Learned estimates of DFT results

| Formula | Functional | Remark | Barrier height Φ$_{Bn}$ [eV] |
|---|---|---|---|
| YGa$_{6}$ on AlP(001) | ML-r²SCAN with HSE06 band edges | this method failed a lab check | 0.4 |
| Hf$_{5}$Ge$_{3}$ on 6H-SiC(0001) | ML-r²SCAN with HSE06 band edges | this method failed a lab check | 0.7 |
| Ru2Si on GaAs(001) | ML-r²SCAN with HSE06 band edges | this method failed a lab check | 0.7 |
| YIn$_{3}$ on Si(001), with segregated Al | ML-r²SCAN with HSE06 band edges | this method failed a lab check | 0.3 |
| TaPd$_{2}$ on CdTe(001) | ML-r²SCAN with HSE06 band edges | this method failed a lab check | 0.5 |
| ScNi$_{2}$ on GaSb(001) | ML-r²SCAN with HSE06 band edges | this method failed a lab check | 0.2 |
| RhO$_{2}$ on SiGe(110) | ML-r²SCAN with HSE06 band edges | this method failed a lab check | 0.7 |
| HfNi$_{2}$Si$_{2}$ on InAs(001) | ML-r²SCAN with HSE06 band edges | this method failed a lab check | -0.3 |
| Li on ZnO(0001) | ML-r²SCAN with HSE06 band edges | this method failed a lab check | -0.4 |
| YAu on Si(111) | ML-r²SCAN with HSE06 band edges | this method failed a lab check | 0.3 |
| Nb$_{5}$Si$_{3}$ on In$_{2}$AsP(001) | ML-r²SCAN with HSE06 band edges | this method failed a lab check | 0.0 |
| ScRu on InAs(110) | ML-r²SCAN with HSE06 band edges | this method failed a lab check | -0.6 |
| Er$_{3}$Si$_{5}$ on AlAs(001) | ML-r²SCAN with HSE06 band edges | this method failed a lab check; 4f levels left out | 0.6 |
| Sc$_{5}$Si$_{3}$ on CdS(0001) | ML-r²SCAN with HSE06 band edges | this method failed a lab check | -0.4 |
| YCu$_{5}$ on InAs(001) | ML-r²SCAN with HSE06 band edges | this method failed a lab check | -0.6 |
| Hf2Pd on CdSe(000-1) | ML-r²SCAN with HSE06 band edges | this method failed a lab check | 0.0 |
| AuSn on AlGaN$_{2}$(10$\bar{1}$0) | ML-r²SCAN with HSE06 band edges | this method failed a lab check | 1.9 |
| VIr$_{3}$ on diamond(001) | ML-r²SCAN with HSE06 band edges | this method failed a lab check | 4.3 |
| MgAu on Ge(110) | ML-r²SCAN with HSE06 band edges | this method failed a lab check | 0.6 |
| YGa6 on InP(001) | ML-r²SCAN with HSE06 band edges | this method failed a lab check | 0.1 |
| ScNi$_{2}$Ga on AlGaN$_{2}$(000$\bar{1}$) | ML-r²SCAN with HSE06 band edges | this method failed a lab check | 1.4 |
| ZrRu on β-Ga$_{2}$O$_{3}$(100) | ML-r²SCAN with HSE06 band edges | this method failed a lab check | 0.1 |
| V3Ge on 3C-SiC(110) | ML-r²SCAN with HSE06 band edges | this method failed a lab check | 0.4 |
| YGe on 6H-SiC(0001) | ML-r²SCAN with HSE06 band edges | this method failed a lab check | 0.9 |
| OsO$_{2}$ on Si(001), with segregated Y | ML-r²SCAN with HSE06 band edges | this method failed a lab check | 0.4 |
| Pt3Ga on InGaP2(110) | ML-r²SCAN with HSE06 band edges | this method failed a lab check | 0.9 |
| Sn$_{4}$As$_{3}$ on BeTe(001) | ML-r²SCAN with HSE06 band edges | this method failed a lab check | 1.8 |
| NbIr on Si(110) | ML-r²SCAN with HSE06 band edges | this method failed a lab check | 0.5 |
| TiSb$_{2}$ on Ge(110) | ML-r²SCAN with HSE06 band edges | this method failed a lab check | 0.6 |
| Ni$_{3}$Si on CdTe(001) | ML-r²SCAN with HSE06 band edges | this method failed a lab check | 0.5 |
| Zr$_{2}$Pd on 4H-SiC(000$\bar{1}$) | ML-r²SCAN with HSE06 band edges | this method failed a lab check | 1.2 |
| Mo on 4H-SiC(0001) | ML-r²SCAN with HSE06 band edges | this method failed a lab check | 1.1 |